Estimates, from a fitted model

Columns: ML-estimated C11 [GPa]; ML-estimated polycrystalline bulk modulus [gigapascals]; ML-estimated Debye temperature Θ_D [K]; ML-estimated melting point T_m [K]; ML-estimated enthalpy of formation from the elements [eV/at.]
Sr(HO)2 | 87, 31.8, 337, 1016, -2.01
YGe3 [Pm-3m] | 108, 76, 303, 1246, -0.52
Pb(WO4)2 | 128, 68, 272, 1174, -1.81
O0.81Sb0.19 | 124, 37.0, 323, 704, -0.63
K2Rb2SrI6 | 23.8, 11.5, 115, 820, -1.76
Mo5Si2.88Sn0.12 | 436, 240, 573, 2383, -0.38
ordered K0.5Na0.5Cl | 44.9, 21.3, 268, 949, -2.20
Al0.8Rh1.58Co4.74W0.88 [Pm-3m] | 317, 228, 454, 1650, -0.19
Co0.8Au0.2 | 258, 178, 338, 1538, 0.06
Na0.99Fe0.6Ni0.4O2 [R-3m] | 234, 124, 516, 1521, -1.72
LuZr3 | 122, 78, 257, 1829, -0.08
Cr3N | 375, 225, 592, 1836, -0.36
PtC | 284, 234, 319, 1492, 0.29
NdSeF | 161, 94, 314, 1877, -3.16
Ho4Mn7Al6O26 | 271, 176, 559, 1960, -2.99
K3LiCr2O8 | 52, 29.5, 307, 989, -2.08
Sr2PI | 63, 31.5, 217, 1683, -1.63
LaCoIr4Pt | 300, 216, 261, 1868, -0.37
Ge0.77Pb0.23O2 [P4_2/mnm] | 294, 222, 574, 1434, -1.73
ordered Cs0.5Na0.5Cl | 38.3, 19.2, 196, 857, -2.21
HoSbSe4 | 79, 45.2, 193, 1197, -0.95
BaF | 79, 44.3, 218, 1379, -3.05
SrNdGaCuO5 | 262, 127, 434, 1825, -2.59
Al0.4Sc0.6N | 378, 200, 807, 2356, -1.90
Sc0.9In0.1I3 [R-3] | 28.7, 14.6, 136, 943, -1.34